Predictions of a model fitted to DFT for real and hypothetical materials

Formula; Symmetry; System; Functional; Remark; Result
BaCu5P3; Cmcm; neutral Ba vacancy, Ba-rich; ML-r2SCAN+rVV10; -; formation energy 4.0 eV
BaGeTeO6; P-6c2; Ni on Te's site; ML-HSE06; further charges may be stable; acceptor ionization energy (0/-) 1.5 eV
GaAs–MgSe0.1875S0.8125 heterointerface, pseudomorphic on GaAs(001); -; -; ML-HSE06 with spin–orbit coupling; this method failed a lab check; valence band discontinuity ΔEv (positive if higher in GaAs) 2.3 eV
MoSSe monolayer (Se side down) supported on Td-WTe2; -; -; ML-r2SCAN+rVV10; -; rigid work of separation 0.3 J/m^2